Estimates, from a fitted model

Columns: ML-estimated maximum zone-centre phonon frequency [cm^-1]; ML-estimated melting point [K]; ML-estimated formation enthalpy [eV/atom]; ML-estimated volume per atom [Å³]; ML-estimated bulk modulus [GPa]
VFeMoAs4O17 1100 1043 -1.7 13.55 55
Cs3Zr7BBr20 430 974 -1.7 30.5 19
Ni0.08Co2.92BiC9O9 2100 868 -0.68 17.59 25
cerium potassium chloride (CeK3Cl7) 290 735 -2.3 30.7 15
Bi3Fe5O12 (bismuth iron garnet) (#230) 790 1419 -1.5 13.39 90
strontium yttrium nickel oxide (SrY2NiO5) 770 2280 -3.1 13.00 140
potassium molybdenum ruthenium fluoride (K6Mo2Ru3F30) 730 636 -2.6 15.39 22
intermetallic HoAl0.891Pt0.099 310 1547 -0.60 22.9 76
iron sulfide (Fe5S7) 390 1163 -0.55 16.57 46
SnSO5 1300 1146 -1.7 13.13 50
Si0.09Ge0.91 400 1016 -0.04 22.3 77
Ba3P2CuO9 (#164) 1100 1736 -2.9 14.81 76
I41/amd Gd0.4Y0.6PO4 1100 1893 -3.4 12.17 140
Ba2NiCrO6 780 1644 -2.3 13.34 110
RbTa(SiO3)3 1200 1717 -3.0 14.64 78
potassium rhenium tungsten oxide (KReWO6) 960 1455 -2.0 14.14 120